compound & symmetry & functional & result \\
\hline
Mn2InCoPO9 & P6_3/mcm, no. 193 & ML-r2SCAN+U & T_MFA 167 K \\
SrMn2IrSe8 & Cmmm, no. 65 & ML-r²SCAN & bulk modulus −V(∂P/∂V) 49 GPa \\
P63/mmc Co(10-11) on P4/mmm CoPt(001) & - & ML-r2SCAN+rVV10 & contact potential difference Φ(Co) − Φ(CoPt) 0.1 eV \\
Sr2ZrTiO6 & Pm & ML-r²SCAN & energy of formation including the spin-orbit interaction -3.5 eV per atom \\
LaScF6 & Fm-3m & ML-r²SCAN & gap to the next-higher conduction band 0.0 eV \\
BiNiV2O6 & P4_2/n, no. 86 & ML-r2SCAN+U+rVV10 & energy advantage of parallel spin alignment over the best alternative arrangement -8 meV per magnetic atom \\
SnAs2F13 & P222, no. 16 & ML-r2SCAN+rVV10 & vibrational free energy at 298 K 21 meV atom⁻¹ \\
HgF2(110) deposited on Li2Te(111) & - & ML-r2SCAN+rVV10 with HSE06 band edges & conduction band step from Li2Te to HgF2 -2.6 eV \\